Rough figures, taken from calculations and perturbed at random

formula	symmetry	system	method	remark	result
zinc-blende BAs	-	vacancy-mediated Al diffusion on the B sublattice, q=-3	approximate DFT (r2SCAN)	The r2SCAN search in 216 sites also met a path whose top is at only about 3.4 eV	energy barrier for three-dimensional migration 3.71 eV
α-Al2O3	R-3c, no. 167	Y_Al–Y_Al	approximate hybrid DFT (HSE06)	-	complex binding energy (Y_Al^0 + Y_Al^0 ⇌ (Y_Al–Y_Al)^0, > 0 is attractive) -0.05 eV
beta-Si3N4	-	P_Si–P_Si	approximate hybrid DFT (HSE06)	some electrons of P_Si–P_Si(-4) may be the host's own; P_Si–P_Si(-4) may not be converged; P_Si–P_Si(-6) may not be converged; some electrons of P_Si–P_Si(-6) may be the host's own	charge-state transition level (4-/6-) referenced to the VBM 5.62 eV
3C-SiC	F-43m, no. 216	B_Si–Vac_Si	approximate hybrid DFT (HSE06)	B_Si–v_Si(0) can rearrange into a lower defect; B_Si–v_Si can rearrange into a lower defect; v_Si can rearrange into a lower defect	complex binding energy (B_Si^0 + Vac_Si^0 ⇌ (B_Si–Vac_Si)^0, > 0 is attractive) 0.82 eV
C54 TiSi2	-	vacancy-mediated Re diffusion on the Ti sublattice	approximate DFT (r2SCAN)	In r2SCAN the search met a form with two or more host atoms on other elements' sites, 1.6 eV under the path's top	energy barrier for three-dimensional migration 5.19 eV
AlN	-	Ga_Al–S_N	approximate hybrid DFT (HSE06)	-	charge-state transition level (+/0) referenced to the VBM 4.68 eV
monoclinic HfO2	P21/c	La on Hf's site next to Lu on Hf's site	approximate hybrid DFT (HSE06)	the host may rearrange around La_Hf–Lu_Hf(+2); the host may rearrange around La_Hf–Lu_Hf(+1)	charge-state transition level (2+/+) referenced to the VBM 0.13 eV
CdTe	-	Br_Te–Vac_Cd	approximate hybrid DFT (HSE06)	-	complex binding energy (Br_Te^+ + Vac_Cd^0 ⇌ (Br_Te–Vac_Cd)^+, > 0 is attractive) 0.76 eV
SiGe	F-43m	Ni migration by the interstitial mechanism, ordered zinc-blende, charge 0	approximate hybrid DFT (HSE06)	-	energy barrier for three-dimensional migration 0.07 eV
wurtzite GaN	P63mc	Al on Ga's site next to a vacancy of Ga	approximate hybrid DFT (HSE06)	-	charge-state transition level (2-/3-) referenced to the VBM 2.26 eV
anatase TiO2	I41/amd	F on O's site next to a vacancy of Ti	approximate hybrid DFT (HSE06)	-	complex binding energy (F_O^+ + Vac_Ti^4- ⇌ (F_O–Vac_Ti)^3-, > 0 is attractive) 1.19 eV
Si	-	Au_Si–N_Si	approximate hybrid DFT (HSE06)	at or just beyond a band edge in HSE06	charge-state transition level (-/2-) referenced to the VBM 1.56 eV